# Output of a DFT surrogate for materials that may not exist

formula & symmetry & case & functional & remark & result \\
\hline
TiS₂ & R3̄m & Sb_S center, under the most favorable growth conditions for the defect & ML-r2SCAN+rVV10 with HSE06 band edges & further charges may be stable & formation energy with the Fermi level at midgap 1.88 eV \\
amorphous Se₀.₆₁S₀.₁₈Sb₀.₁₂Ge₀.₀₉ & - & - & ML-r2SCAN+D3 & a learned potential made the glass & estimated energy gap excluding band tails 1.52 eV \\
Ta6NiGa2 & P-62m & (21-30) surface & ML-r²SCAN & - & vacuum work function 4.22 eV \\
LiNbO3 & R-3 & - & ML-HSE06 & - & static dielectric constant 22.4 \\